# A fitted model's guesses for known or invented materials (not first-principles results)

Compound, Symmetry, Theory, Remark, Result
amorphous Zr54Si31Y15 oxynitride with 11% N, -, ML-r2SCAN+rVV10, a learned potential made the glass, material density 4.58 g/cm3
KTaO3/La0.5Bi0.5Al0.5Ga0.5O3 on KTaO3(001), -, an ML model of a dielectric-dependent hybrid+SOC, this method failed a lab check, conduction band step from the first layer to the second layer 0.84 eV
Cs₂SiTeS₂(010) slab, No. 63, ML-r2SCAN+rVV10, -, valence band maximum below the vacuum level 3.78 eV
amorphous Si72Hf20Mn8 oxynitride with 67% N, -, ML-r2SCAN+rVV10, a learned potential made the glass, material density 4.61 g/cm3